These calculated values have been blurred a little, so none is exact.

If approximate r²SCAN is used for the Hf_{Si}-C_{N} complex in β-Si₃N₄, the resulting transition level ε(0/1-) measured from the VBM is 1.48 eV.
The approximate HSE06 prediction for the pairing energy (Al_{Ga}[0] + Oᵢ[1+] -> (Al_{Ga}–Oᵢ)[1+], energy cost of separating the pair) of the Oᵢ-Al_{Ga} complex in InGaZnO₄ (P2/m, no. 10, an ordered alloy) is 0.3 eV.
Turning to the W_{Hf}-La_{Zr} complex in ordered Hf₀.₅Zr₀.₅O₂ (Pc, no. 7, an ordered alloy), the approximate HSE06 transition level ε(2-/3-) measured down from the CBM amounts to about 0.5 eV.
According to approximate r²SCAN, the interface segregation energy with respect to a bulk-like site in In₀.₅Ga₀.₅As for Se replacing As or P at the interface of In₀.₅Ga₀.₅As grown on InP(001) (1.43×10¹⁴ per cm²) equals 0.0 eV.
We consider Ca on Y's site in cubic Y2O3 (Ia-3) (remark: the host may rearrange around Ca_Y(+1)), for which the approximate HSE06 transition level ε(1+/0) measured from the VBM is about 0.2 eV.
When interstitial Pt diffusion in ordered crystalline InGaZnO₄ (charge state +2) is treated with approximate HSE06, the E_mig along [0 1 0] is about 2.61 eV.
The E_seg (bulk → site) that approximate r²SCAN (VASP, unrelaxed) assigns to the Sb dopant occupying the Ge position at site 1, next to 1 Ti and 4 Ge, within amorphous Ti₀.₃₃(Si,Ge)0.67 in contact with Si₀.₅Ge₀.₅ (sample 2) is about -1.19 eV.
Approximate r²SCAN+rVV10 with HSE06 band edges predicts the band offset CBM(film) − CBM(substrate) for a film of orthorhombic LaGaO₃(110) on corundum-type Cr₂O₃(011̄2) to be about -0.5 eV.
Entry for In₀.₂₅Ga₀.₇₅As on (001) GaAs with N substitution for As at the interface (1.56×10¹⁴ per cm²): approximate HSE06 interface segregation energy with respect to a bulk-like site in In₀.₂₅Ga₀.₇₅As = 0.00 eV.
What does approximate r²SCAN give for the GB segregation energy at the energetically preferred site of the Pt host with K solute at T = 800 K? -2.77 eV.
With the approximate HSE06 functional, the pairing energy (Ga_{Hf}[1-] + Ta_{Hf}[0] -> (Ga_{Hf}–Ta_{Hf})[1-], energy cost of separating the pair) for the Ta_{Hf}-Ga_{Hf} complex in ordered Hf₀.₅Zr₀.₅O₂ (Pc, no. 7, an ordered alloy) works out to 0.13 eV.
